Surrogate-model predictions

According to surrogate r2SCAN+rVV10, Pm-3m SrTl(110) on I4/mmm MoSi2(101) has a W_sep of 1.99 J/m^2. According to surrogate r2SCAN+rVV10, the orthorhombic ZrPtGe(001)/tetragonal Ti₅Si₄(100) interface has a W_sep of 3.71 J/m^2. According to surrogate r2SCAN+rVV10, the cubic LaPt₂(111)/orthorhombic Si₂N₂O(100) interface (remark: this method failed a lab check: work of separation) has a W_sep of 3.97 J/m^2. At the surrogate r2SCAN+rVV10 level, the tetragonal RbN₃(001)/hexagonal YInO₃(101̄0) interface shows a W_sep of 0.68 J/m^2. At the surrogate r2SCAN+rVV10 level, Cmce CoGe2(110) on Pm-3m KZnF3(110) (remark: this method failed a lab check: work of separation) shows a W_sep of 0.62 J/m^2. According to surrogate r2SCAN+rVV10, P-3m1 Co2AlSi2(01-11) on P63/mmc Zn(0001) has a W_sep of 1.88 J/m^2. According to surrogate r2SCAN+rVV10, the orthorhombic Cu₃Al(100)/tetragonal Cs₂HgO₂(101) interface (remark: this method failed a lab check: work of separation) has a W_sep of 0.33 J/m^2. According to surrogate r2SCAN+rVV10, the cubic LaNi₂(100)/tetragonal AlGaAs₂(001) [zincblende (100)] interface (remark: this method failed a lab check: work of separation) has a W_sep of 2.42 J/m^2. According to surrogate r2SCAN+rVV10, P63/mmc SrIn2P2(10-10) on Pm-3m KZnF3(110) has a W_sep of 0.42 J/m^2. According to surrogate r2SCAN+rVV10, the hexagonal PdTe(0001)/cubic Ir(100) interface has a W_sep of 3.45 J/m^2. At the surrogate r2SCAN+rVV10 level, the hexagonal Mg(0001)/cubic ScPtSb(110) interface (remark: this method failed a lab check: work of separation) shows a W_sep of 1.62 J/m^2. According to surrogate r2SCAN+rVV10, the cubic ZnTe(110)/orthorhombic CaBr₂(110) interface has a W_sep of 0.26 J/m^2. According to surrogate r2SCAN+rVV10, Pbcn MgNb2O6(100) on Immm RbO(011) has a W_sep of 1.16 J/m^2. At the surrogate r2SCAN+rVV10 level, the orthorhombic Pd₃B(001)/cubic LaAlO₃(110) interface (remark: this method failed a lab check: work of separation) shows a W_sep of 1.72 J/m^2. At the surrogate r2SCAN+rVV10 level, the cubic Cs(110)/cubic GeTe(110) interface (remark: this method failed a lab check: work of separation) shows a W_sep of 0.74 J/m^2. According to surrogate r2SCAN+rVV10, the hexagonal MnBi(101̄0)/hexagonal Sc₂O₂S(0001) interface (remark: this method failed a lab check: work of separation) has a W_sep of 0.25 J/m^2. At the surrogate r2SCAN+rVV10 level, the monoclinic TaSb₂(201̄)/trigonal SrMg₂N₂(101̄1) interface (remark: this method failed a lab check: work of separation) shows a W_sep of 1.03 J/m^2. At the surrogate r2SCAN+rVV10 level, P63/mmc Re(10-11) on I41/amd HfSiO4(110) (remark: this method failed a lab check: work of separation) shows a W_sep of 1.68 J/m^2. At the surrogate r2SCAN+rVV10 level, the cubic TaC(100)/cubic HfRu(100) interface shows a W_sep of 5.26 J/m^2. At the surrogate r2SCAN+rVV10 level, the B-terminated aluminium diboride-structured ScB₂(0001)–V(110) interface (remark: this method has passed no lab check, and failed one on pairs that react) shows a W_sep of 6.99 J/m^2. At the surrogate r2SCAN+rVV10 level, the cubic ScB₁₂(111)/cubic LuRh₂(111) interface shows a W_sep of 5.67 J/m^2. According to surrogate r2SCAN+rVV10, the orthorhombic Cu₂CdSiSe₄(110)/monoclinic Ba₃As₁₄(010) interface has a W_sep of 0.56 J/m^2. According to surrogate r2SCAN+rVV10, the cubic La₂Zr₂O₇(110)/rhombohedral LaAlO₃(101̄4) interface has a W_sep of 1.15 J/m^2. At the surrogate r2SCAN+rVV10 level, the tetragonal W₅Si₃(110)/cubic HfRu(100) interface shows a W_sep of 4.94 J/m^2. At the surrogate r2SCAN+rVV10 level, the rhombohedral Pt₂Te₃(0001)/cubic PrCd(100) interface shows a W_sep of 1.77 J/m^2. At the surrogate r2SCAN+rVV10 level, the tetragonal HgCdTe₂(001) [zincblende (100)]/cubic Xe(100) interface shows a W_sep of 0.15 J/m^2. According to surrogate r2SCAN+rVV10, the cubic YPt₃(111)/monoclinic ScAl₃N₄(010) [wurtzite (11-20)] interface (remark: this method failed a lab check: work of separation) has a W_sep of 2.14 J/m^2. At the surrogate r2SCAN+rVV10 level, the hexagonal HfB₂(112̄0)/cubic PrHg(110) interface shows a W_sep of 2.63 J/m^2. According to surrogate r2SCAN+rVV10, the orthorhombic BaPbO₃(100)/hexagonal Ba₄Ta₂O₉(101̄0) interface has a W_sep of 0.67 J/m^2. According to surrogate r2SCAN+rVV10, the orthorhombic Pd₃S(001)/orthorhombic LaRh(001) interface has a W_sep of 3.08 J/m^2. At the surrogate r2SCAN+rVV10 level, the cubic YZn(100)/rhombohedral NaScO₂(0001) interface (remark: this method failed a lab check: work of separation) shows a W_sep of 0.61 J/m^2. According to surrogate r2SCAN+rVV10, the B-terminated aluminium diboride-structured MgB₂(101̄4)–Ca(001) interface (remark: this method has passed no lab check, and failed one on pairs that react) has a W_sep of 1.92 J/m^2.